Surrogate-model predictions.

## Si0.15625Ge0.84375/Si0.25Ge0.75 on Ge0.90625Sn0.09375(001)
ML-HSE06 with spin–orbit coupling results
remark: this method failed a lab check
valence band lineup (Si0.15625Ge0.84375 measured from Si0.25Ge0.75): 0.05 eV

## AlN/In0.125Al0.5625Ga0.3125N interface (substrate: GaN(0001))
ML-HSE06 with spin–orbit coupling results
remark: this method failed a lab check
valence band lineup (AlN measured from In0.125Al0.5625Ga0.3125N): -0.29 eV

## Mg0.25Zn0.75O/In0.1875Al0.625Ga0.1875N on Mg0.3125Zn0.6875O(10−10)
ML-HSE06 with spin–orbit coupling results
remark: this method failed a lab check
valence band lineup (Mg0.25Zn0.75O measured from In0.1875Al0.625Ga0.1875N): 0.04 eV

## Mg0.9375Hg0.0625Se/Ge0.125Si0.875 interface (substrate: GaAs(110))
ML-HSE06 with spin–orbit coupling results
remark: this method failed a lab check
valence band lineup (Hg0.0625Mg0.9375Se measured from Si0.875Ge0.125): -1.53 eV

## Cd0.6875Zn0.3125Te/MgTe0.875Se0.125 interface (substrate: Al0.5625Ga0.4375Sb(001))
ML-HSE06 with spin–orbit coupling results
remark: this method failed a lab check
valence band lineup (Zn0.3125Cd0.6875Te measured from MgSe0.125Te0.875): 0.80 eV

## Zn0.5625Mg0.4375Se0.9375Te0.0625/Al0.375Ga0.625As0.75Sb0.25 interface (substrate: GaAs(001))
ML-HSE06 with spin–orbit coupling results
remark: this method failed a lab check
valence band lineup (Zn0.5625Mg0.4375Se0.9375Te0.0625 measured from Al0.375Ga0.625As0.75Sb0.25): -1.32 eV

## Ga0.0625Al0.9375As/In0.5Ga0.5As0.3125P0.6875 interface (substrate: GaAs(001))
ML-HSE06 with spin–orbit coupling results
remark: this method failed a lab check
valence band lineup (Al0.9375Ga0.0625As measured from In0.5Ga0.5As0.3125P0.6875): -0.29 eV

## Ge0.90625Si0.09375/Ge0.15625Si0.84375 interface (substrate: Si(001))
ML-HSE06 with spin–orbit coupling results
remark: this method failed a lab check
valence band lineup (Si0.09375Ge0.90625 measured from Si0.84375Ge0.15625): 0.79 eV

## In0.625Ga0.375As0.5Sb0.5/In0.5Al0.4375Ga0.0625As interface (substrate: GaSb(001))
ML-HSE06 with spin–orbit coupling results
remark: this method failed a lab check
valence band lineup (In0.625Ga0.375As0.5Sb0.5 measured from In0.5Al0.4375Ga0.0625As): 0.44 eV

## In0.9375Ga0.0625As/Zn0.875Cd0.125Se0.9375Te0.0625 on GaAs(110)
ML-HSE06 with spin–orbit coupling results
remark: this method failed a lab check
valence band lineup (In0.9375Ga0.0625As measured from Zn0.875Cd0.125Se0.9375Te0.0625): 1.09 eV

## Al0.1875Ga0.8125As0.875P0.125/Ga0.125Al0.875As interface (substrate: GaAs(001))
ML-HSE06 with spin–orbit coupling results
remark: this method failed a lab check
valence band lineup (Al0.1875Ga0.8125As0.875P0.125 measured from Al0.875Ga0.125As): 0.36 eV

## AlSb/In0.25Al0.5625Ga0.1875As0.25Sb0.75 interface (substrate: InSb(110))
ML-HSE06 with spin–orbit coupling results
remark: this method failed a lab check
valence band lineup (AlSb measured from In0.25Al0.5625Ga0.1875As0.25Sb0.75): -0.14 eV

## In0.1875Al0.8125Sb/Al0.875Ga0.125Sb on InAs(001)
ML-HSE06 with spin–orbit coupling results
remark: this method failed a lab check
valence band lineup (In0.1875Al0.8125Sb measured from Al0.875Ga0.125Sb): 0.09 eV

## Ga0.8125Al0.1875N/In0.0625Al0.0625Ga0.875N interface (substrate: ZnO(10−10))
ML-HSE06 with spin–orbit coupling results
remark: this method failed a lab check
valence band lineup (Al0.1875Ga0.8125N measured from In0.0625Al0.0625Ga0.875N): -0.11 eV

## In0.3125Al0.6875As0.375Sb0.625/GaP on In0.8125Al0.1875As(001)
ML-HSE06 with spin–orbit coupling results
remark: this method failed a lab check
valence band lineup (In0.3125Al0.6875As0.375Sb0.625 measured from GaP): 0.16 eV

## Ga0.5In0.5P/InAs interface (substrate: InAs(001))
ML-HSE06 with spin–orbit coupling results
remark: this method failed a lab check
valence band lineup (In0.5Ga0.5P measured from InAs): -0.05 eV

## AlSb0.875As0.125/Ga0.3125Al0.6875Sb interface (substrate: InAs0.6875Sb0.3125(110))
ML-HSE06 with spin–orbit coupling results
remark: this method failed a lab check
valence band lineup (AlAs0.125Sb0.875 measured from Al0.6875Ga0.3125Sb): -0.17 eV

## Al0.75Ga0.25P/Al0.8125Ga0.1875As0.8125P0.1875 on GaAs(001)
ML-HSE06 with spin–orbit coupling results
remark: this method failed a lab check
valence band lineup (Al0.75Ga0.25P measured from Al0.8125Ga0.1875As0.8125P0.1875): -0.23 eV

## AlAs0.125P0.375Sb0.5/In0.5625Al0.3125Ga0.125P interface (substrate: InP(110))
ML-HSE06 with spin–orbit coupling results
remark: this method failed a lab check
valence band lineup (AlAs0.125P0.375Sb0.5 measured from In0.5625Al0.3125Ga0.125P): 0.39 eV

## Ga0.25In0.75P/AlAs interface (substrate: InP(001))
ML-HSE06 with spin–orbit coupling results
remark: this method failed a lab check
valence band lineup (In0.75Ga0.25P measured from AlAs): 0.02 eV

## Al0.9375In0.0625Sb/InAs interface (substrate: In0.875Al0.125As(001))
ML-HSE06 with spin–orbit coupling results
remark: this method failed a lab check
valence band lineup (In0.0625Al0.9375Sb measured from InAs): 0.33 eV

## Hg0.5Zn0.5Se0.5Te0.5/Ga0.625Al0.375Sb interface (substrate: AlAs0.125Sb0.875(001))
ML-HSE06 with spin–orbit coupling results
remark: this method failed a lab check
valence band lineup (Hg0.5Zn0.5Se0.5Te0.5 measured from Al0.375Ga0.625Sb): -0.53 eV

## Si0.15625Ge0.84375/Ge on GaAs(110)
ML-HSE06 with spin–orbit coupling results
remark: this method failed a lab check
valence band lineup (Si0.15625Ge0.84375 measured from Ge): -0.11 eV

## Ga0.3125In0.6875P/In0.1875Al0.1875Ga0.625As interface (substrate: InP(001))
ML-HSE06 with spin–orbit coupling results
remark: this method failed a lab check
valence band lineup (In0.6875Ga0.3125P measured from In0.1875Al0.1875Ga0.625As): -0.33 eV